Machine-learning estimates, not calculations

According to ML-HSE, arsenic substituting for hafnium complexed with a fluorine interstitial defect in ferroelectric orthorhombic HfO2 (remark: shallow levels aren't counted) has a (2−/4−) charge transition level above the VBM of 4.97 eV.

According to ML-HSE, arsenic substituting for carbon complexed with gallium substituting for carbon in 4H-SiC (remark: shallow levels aren't counted) has a (2+/+) charge transition level below the CBM of 2.78 eV.